Estimates, from a fitted model

# ML-estimated band gap [electron volts]; ML-estimated melting point [K]; ML-estimated Debye θ [K]
LiCu2BiSe4 0.74 868 200
Mg4Cd3Ni6Sn3S16 1.03 1211 300
Ba1.764H2.529I0.4Br0.6 3.13 1111 210
Ga2CuAgSe4 1.66 1184 230
Ba2O8Pb3 1.88 1521 280
Cd3SSe2O10 4.61 1079 290
KZn4In5Te12 1.50 1024 160
V0.08P1.92Pb3O8 4.10 1248 250
Na6InSb3 0.86 995 200
Ti0.96Se0.04O2 3.13 1894 680
Ca2.7Sr0.3N2 2.11 1607 430
Mn0.1CuSn0.9O3 2.23 1567 480
SbS3 1.87 683 210
Ba3InClO4 3.84 1823 260
HfTeO5 3.76 1766 460
Cd4GeSe0.02S5.98Co0.005 2.50 1306 230